Estimates, from a fitted model

# ML-estimated highest optical phonon frequency [cm⁻¹]; ML-estimated average volume per atom [Å³]; ML-estimated bulk modulus [GPa]
CsH4La, 1231 19.82 19
NaCoH10W12N10, 1712 10.49 150
SrCdP4O12, 1230 12.86 64
CdV2Te4, 253 26.6 50
SbV4S8, 433 18.16 63
Cs2Pr2Ti3O10, 836 14.29 100
Gd0.95Eu0.05H3O3, 3440 8.98 71
CdTe2I, 170 34.8 22
triclinic Sb2TeO6 (P-1), 799 14.06 56
Ag6MgS4, 339 19.57 60
SnSc2Te4, 223 30.1 42
Ba2SrP2O8, 1064 14.16 79
EuAgC, 652 20.0 66
Pt(TeO4)2, 836 11.96 120
Ni2PTe2, 373 19.07 46
H2CdS2O8, 2289 11.56 34